| Crystal | Space group | Theory | Result |
|---|---|---|---|
| ThNiSn | Pnma | ML-r2SCAN | plasma energy ħω_p (r2SCAN) 2.11 eV |
| tetragonal Mg2Y5S | I4/mcm | ML-r2SCAN | plasma frequency ω_p 1.83 eV |
| rhombohedral PdRhLa3 | R3 | ML-r2SCAN | plasma frequency ω_p 2.01 eV |
| rhombohedral Zn2CuSr | R3m | ML-r2SCAN | plasma frequency ω_p 5.87 eV |
| CaRhPt2B | P4/mmm | ML-r2SCAN | plasma frequency ω_p 2.13 eV |
| Hf2Ti2NbVIr6 | P-6m2 | ML-r2SCAN | plasma frequency ω_p 3.45 eV |
| tetragonal Sn2RhMg8 | I4mm | ML-r2SCAN | plasma frequency ω_p 4.01 eV |
| tetragonal Rh5Ir4Ag4Li2 | I4mm | ML-r2SCAN | plasma frequency ω_p 4.43 eV |
| rhombohedral Ir4Sn8Ag6Mg4Ca | R3 | ML-r2SCAN | plasma frequency ω_p 3.29 eV |
| monoclinic Ag3CuZn2 | Cm | ML-r2SCAN | plasma frequency ω_p 8.25 eV |
| rhombohedral AuNi8Zn3 | R3m | ML-r2SCAN | plasma frequency ω_p 4.51 eV |
| rhombohedral Pd2RuY4 | R-3m | ML-r2SCAN | plasma frequency ω_p 3.62 eV |
| hexagonal Bi6VTiY3 | P63/mcm | ML-r2SCAN+rVV10 | plasma frequency ω_p 2.54 eV |
| tetragonal Ga2WHf2 | P4/mbm | ML-r2SCAN | plasma frequency ω_p 3.90 eV |
| TiMn3Al2 | P4/mmm | ML-r2SCAN | plasma frequency ω_p 4.20 eV |
| rhombohedral Zn5VZr4 | R-3 | ML-r2SCAN | plasma frequency ω_p 1.69 eV |
| tetragonal RhIn3Pd4Na2 | P-4m2 | ML-r2SCAN | plasma frequency ω_p 3.95 eV |
| orthorhombic CuTcNi2 | Cmmm | ML-r2SCAN | plasma frequency ω_p 5.50 eV |
| trigonal In4V2AsC3 | P3m1 | ML-r2SCAN | plasma frequency ω_p 4.23 eV |
| cubic AuCo | Pm-3m | ML-r2SCAN | plasma frequency ω_p 6.45 eV |
| HfTaNb4Zn6Se6 | P4mm | ML-r2SCAN+rVV10 | plasma frequency ω_p 2.98 eV |
| cubic MgTlCs2Br6 | Fm-3m | ML-r2SCAN+rVV10 | plasma frequency ω_p 1.72 eV |
| Sr6P2Hf | P21/c | ML-r2SCAN+rVV10 | plasma frequency ω_p 1.13 eV |
| tetragonal PtIr2Ga9Ca3 | I4mm | ML-r2SCAN | plasma frequency ω_p 4.17 eV |
| Y3AuIn2 | P4/mmm | ML-r2SCAN | plasma frequency ω_p 3.61 eV |
| monoclinic W2Re6Zr | C2/m | ML-r2SCAN | plasma frequency ω_p 4.51 eV |
| tetragonal Au4Ti | I4/m | ML-r2SCAN, from the Fermi surface | average plasma frequency 3.00 eV |
| rhombohedral Bi2InCa5BaN2 | R3m | ML-r2SCAN | plasma energy ħω_p (r2SCAN) 2.45 eV |
| monoclinic ordered PdSn0.25Si0.75 | Pm | ML-r2SCAN | plasma frequency ω_p 5.20 eV |
| orthorhombic Ni6Cu2Te4PSe3 | Amm2 | ML-r2SCAN | plasma frequency ω_p 2.84 eV |
| monoclinic Cu3BaSi2 | C2/m | ML-r2SCAN | plasma frequency ω_p 3.90 eV |
| orthorhombic ZrSm3Ge2 | Pnma | ML-r2SCAN | plasma frequency ω_p 1.50 eV |